ML-r2SCAN predicts that a (116)-oriented tetragonal BeO3Zn2 surface [P-4m2, tetragonal] has a VBM depth below vacuum of 6.17 eV.
ML-HSE06, on the structure from r2SCAN+rVV10 predicts that SrSnTe2 [P4/mmm] has a high-frequency dielectric constant (HSE06) of 18.1.
ML-r2SCAN gives a (10-14)-oriented rhombohedral B5BeTaZr3 surface [R-3m, rhombohedral] a WF of 3.90 eV.
ML-r2SCAN+rVV10 predicts that P63mc BeO(10-10) on P4/nmm BaHBr(001) (remark: this method failed a lab check) has a W_sep of 0.33 J/m^2.
ML-r2SCAN gives amorphous tantalum aluminum lanthanum oxide (Ta0.54Al0.26La0.2O2.04) (remark: a learned potential made the glass) an energy of formation of -3.16 eV atom⁻¹.
ML-r2SCAN gives rhombohedral La3O6Sn [R-3, rhombohedral] a valence-band hole effective mass of 7.4 m₀.
ML-r2SCAN+rVV10 gives a (10-11)-oriented rhombohedral SbSnTe surface [R-3m, rhombohedral] a surface formation energy of 0.46 J/m^2.
ML-r2SCAN with HSE06 band edges gives Sr on K's site in K5Y2Si4O13F [P21/m] (in the growth that favours it most) (remark: further charges may be stable) an energy of defect formation with the Fermi level at the gap centre of -0.47 eV.
ML-r2SCAN+rVV10 with HSE06 band edges gives V on Cu's site in Cu2HgSiTe2Se2 [C2] (in the growth that favours it most) (remark: further charges may be stable) an energy of defect formation with the Fermi level at the gap centre of 1.72 eV.
ML-r2SCAN predicts that a (100)-oriented tetragonal As4BCuSi2 surface [I-4, tetragonal] has a surface formation energy of 0.94 J/m^2.
ML-r2SCAN+rVV10 with HSE06 band edges gives a rhombohedral Zr3O(0001) contact on tetragonal thorium oxyselenide (001) (remark: this method failed a lab check) an n-SBH of -0.33 eV.
ML-r2SCAN+D3 gives amorphous Se-Ge-Ga-Te (16 at.% Ge, 14 at.% Ga and 8 at.% Te, balance Se) (remark: a learned potential made the glass) a predicted energy gap excluding band tails of 1.50 eV.
ML-r2SCAN+rVV10 predicts that the NbTe2Br2 homobilayer (remark: this method failed a lab check) has a work of separation W_sep of 0.239 J/m^2.
an ML model of a dielectric-dependent hybrid+SOC predicts that LaScO3/BaZr0.75Sn0.25O3 on SrHf0.75Ti0.25O3(001) (remark: this method failed a lab check) has a valence band discontinuity ΔEv (positive if higher in LaScO3) of 0.51 eV.
ML-r2SCAN predicts that Y2ZrCo3 [C2] has a B0 of 84 GPa.
ML-r2SCAN predicts that zinc oxide (000-1) covered by VPd2 has an interface energy of 0.08 J/m^2.
ML-r2SCAN+rVV10 predicts that a neutral Se vacancy in Rb2HfSe3 [C2/m] (Se-rich) has a formation energy of 4.47 eV.
ML-r2SCAN predicts that tetragonal Au2GaTaY [I-4m2, tetragonal] has a shear elastic modulus of 30.2 GPa.
ML-HSE06 predicts that Ca2GdFeO5 [Cmc21] has an ε_inf of 3.93.
ML-r2SCAN+rVV10 predicts that orthorhombic Al6O4Rb4Se9 [F222, orthorhombic] has an enthalpy of formation of -1.69 eV atom⁻¹.
ML-r2SCAN+rVV10 gives a (0001)-oriented trigonal Ba3F8Li2 surface [P-3m1, trigonal] a VBM depth below vacuum of 6.93 eV.
ML-r2SCAN gives a (112)-oriented orthorhombic Al4FeIr3 surface [Pmm2, orthorhombic] a surface formation energy of 2.08 J/m^2.
ML-r2SCAN gives the Pt_Ge–Ge_Pt double antisite in cubic GePtSr [P2_13, cubic] (charge: 0) a swap energy ΔE_swap for two nearby atoms of 2.08 eV.
ML-r2SCAN+rVV10 gives tetragonal AgCsMgTe2 [I-4m2, tetragonal] a me* of 0.216 m₀.